According to ML-DFT (r2SCAN), F-terminated diamond (111) contacted by Hf3Ge2 has an interfacial energy σ of -4.1 J/m2. According to ML-DFT (r2SCAN), Ge (110) contacted by ZrSi2 has an interfacial energy σ of 0.7 J/m2. At the ML-DFT (r2SCAN) level, Si (100) contacted by Hf5Si3, with interfacial Ge shows an interfacial energy σ of 1.0 J/m2. According to ML-DFT (r2SCAN), α-Ga2O3 (11-20) contacted by Mg has an interfacial energy σ of -6.0 J/m2. At the ML-DFT (r2SCAN) level, InGaAs2 (001) contacted by NiSi shows an interfacial energy σ of 1.3 J/m2. At the ML-DFT (r2SCAN) level, InGaAs2 (110) contacted by MgEr shows an interfacial energy σ of -2.0 J/m2. According to ML-DFT (r2SCAN), RhGe on AlP(110) has an interfacial energy σ of 1.0 J/m2. At the ML-DFT (r2SCAN) level, α-Ga2O3 (11-20) contacted by AuCu3 shows an interfacial energy σ of 1.7 J/m2. At the ML-DFT (r2SCAN) level, 4H-SiC (000-1) contacted by Pd2Ge shows an interfacial energy σ of 1.5 J/m2. According to ML-DFT (r2SCAN), 6H-SiC (0001) contacted by Hf4CuSi4 has an interfacial energy σ of 1.7 J/m2. At the ML-DFT (r2SCAN) level, Mg2Y on SiGe(001) shows an interfacial energy σ of -0.6 J/m2. At the ML-DFT (r2SCAN) level, VGe2 on AlGaAs2(110) shows an interfacial energy σ of 1.1 J/m2. According to ML-DFT (r2SCAN), Ge (100) contacted by Fe3Si has an interfacial energy σ of 2.1 J/m2. At the ML-DFT (r2SCAN) level, NbRh on AlGaSb2(001) shows an interfacial energy σ of 0.3 J/m2. At the ML-DFT (r2SCAN) level, BeTe (110) contacted by V3Si shows an interfacial energy σ of 1.3 J/m2. According to ML-DFT (r2SCAN), Si (111) contacted by Ag3In, with interfacial P has an interfacial energy σ of 0.6 J/m2.